# Predictions of a model fitted to DFT for possibly hypothetical materials (not first-principles results)

With ML-DFT (r2SCAN), we obtain for Tb(IO3)3 [P21/c] an energy of formation of -1.1 eV/atom.
Calculations on the ZnMnF4(1 0 0) surface [Cmmm] (from the bulk band edges) with ML-r2SCAN+U yield an ionization energy of 7.0 eV.